Output of a DFT surrogate (not calculations).

We ran ML-r2SCAN+rVV10 on the Y(0001)–Fe2P-type Pd₂Si(112̄1) interface (remark: this method failed a lab check) and found that its ideal work of separation (W_sep) is 3.39 J/m2.

We ran ML-r2SCAN+rVV10 on C₁₁H₇Cl₂NSe [P2₁, No. 4] and found that its conduction-band effective mass is 5.1 m_e.

When Ba₂LaSn₆Pt₆ [Fmm2, No. 42] is calculated with ML-r2SCAN, the enthalpy of formation is -0.83 eV per atom.

When the (111) facet of Ga₄SiAs₃ [P4̄3m, No. 215] is calculated with ML-RPBE, the Ead of H using RPBE is -0.43 eV.

When magnesium dissolved at low concentration in Bi [R3̄m, No. 166] is calculated with ML-r2SCAN+rVV10, the heat of solution with respect to the pure elemental solute is 0.38 eV.

When the interface between ScH₂ and H-terminated diamond(100) is calculated with ML-r2SCAN, the energy per unit interface area is 1.46 J/m2.

We ran ML-r2SCAN+rVV10 on CGeTe in bilayer form (remark: this method failed a lab check) and found that its interfacial work of separation is 0.333 J/m2.

We ran ML-RPBE on the (001) facet of Os₂ZrGa [I4/mmm, No. 139] and found that its Ead of C using RPBE is 1.20 eV.

When single-layer WSi₂N₄ in contact with TaC(100) is calculated with ML-r2SCAN+rVV10, the work of separation without relaxation is 0.44 J/m2.

When the Tl(0001)–zircon-type HfSiO₄(100) interface is calculated with ML-r2SCAN+rVV10 with HSE06 band edges, the electron barrier height is 2.10 eV.

We ran ML-r2SCAN on GeAgIn₂ [P4/mmm, No. 123] and found that its estimated band gap Eg is 0.00 eV.

We ran ML-r2SCAN+rVV10 with HSE06 band edges on single-layer Bi₂Se₃ in contact with Os(0001) (remark: this method failed a lab check) and found that its electron barrier height is -0.65 eV.